ScPd2Al2 in C2/m, Sc migration by the vacancy mechanism, path: the easiest by ML-r2SCAN on a learned potential's paths → migration barrier 1.37 eV
Hf2B4W3 in R-3m, B migration by the interstitial mechanism, path: the easiest by ML-r2SCAN on a learned potential's paths → migration barrier 1.02 eV
F2ScSiS4 in Pmn21, #31, F_i migration, ion charge: 1, path: the easiest by ML-r2SCAN on a learned potential's paths → migration barrier 0.46 eV
Ba8Sr4Sb6O3 in I4/mmm, Sr migration by the interstitial mechanism, charge: 2, path: the easiest by ML-HSE06 on a learned potential's paths → migration barrier 0.82 eV
IrZn in P63/mmc, #194, Ir_i migration, path: the easiest by ML-r2SCAN on a learned potential's paths → migration barrier 1.04 eV
Tb2BO in Cmcm, #63, O_i migration, path: the easiest by ML-r2SCAN on a learned potential's paths → migration barrier 1.19 eV
Ta2SnC in P63/mmc, Sn migration by the vacancy mechanism, path: the easiest by ML-r2SCAN on a learned potential's paths → migration barrier 0.80 eV
InPS in P213, P migration by the vacancy mechanism, charge: 3, path: the easiest by ML-r2SCAN+rVV10 on a learned potential's paths → migration barrier 1.11 eV
Ca2La2Pd15 in R-3m, #166, V_Pd migration, path: the easiest by ML-r2SCAN on a learned potential's paths → migration barrier 1.14 eV
ZrO2 (zirconia) in Pbca, #61, V_O migration, ion charge: -2, path: the easiest by ML-HSE06 on a learned potential's paths → migration barrier 0.71 eV
ScSi (scandium monosilicide) in Cmcm, #63, Si_i migration, path: the easiest by ML-r2SCAN on a learned potential's paths → migration barrier 0.81 eV
Na2Mg7UB4N11 in C222, #21, V_N migration, ion charge: -3, path: the easiest by ML-r2SCAN on a learned potential's paths → migration barrier 1.64 eV
Zn4TeS3 in P-43m, #215, V_S migration, ion charge: -2, path: the easiest by ML-HSE06 on a learned potential's paths → migration barrier 1.53 eV
Ca8ZrPb7O24 in I4mm, #107, V_O migration, ion charge: -2, path: the easiest by ML-r2SCAN on a learned potential's paths → migration barrier 0.77 eV
H3InS4 in Pmn21, #31, V_H migration, ion charge: 1, path: the easiest by ML-HSE06 on a learned potential's paths → migration barrier 0.63 eV
CaCu2SnS4 in I-42m, #121, Cu_i migration, ion charge: 1, path: the easiest by ML-r2SCAN on a learned potential's paths → migration barrier 0.12 eV
PbLi2O3 in R-3m, #166, Li_i migration, ion charge: 2, path: the easiest by ML-HSE06 on a learned potential's paths → migration barrier 0.37 eV
ZnRuO4 in P2/c, #13, V_O migration, ion charge: -2, path: the easiest by ML-r2SCAN on a learned potential's paths → migration barrier 0.71 eV
GaF3 (gallium fluoride) in R-3c, #167, F_i migration, ion charge: -1, path: the easiest by ML-r2SCAN on a learned potential's paths → migration barrier 0.12 eV
SrTc2O(PO4)2 in C2, #5, V_Sr migration, ion charge: 2, path: the easiest by ML-HSE06 on a learned potential's paths → migration barrier 2.58 eV
Sr4SnPo6 in R-3c, #167, V_Sr migration, ion charge: 2, path: the easiest by ML-HSE06 on a learned potential's paths → migration barrier 0.81 eV
Ag6SbAsO8 in Pc, #7, V_Ag migration, ion charge: 1, path: the easiest by ML-r2SCAN on a learned potential's paths → migration barrier 0.24 eV
TmN (thulium nitride) in Fm-3m, #225, Tm_i migration, ion charge: 3, path: the easiest by ML-HSE06 on a learned potential's paths → migration barrier 1.34 eV
LiHg2AlS4 in I-4, #82, V_S migration, ion charge: -2, path: the easiest by ML-HSE06 on a learned potential's paths → migration barrier 0.91 eV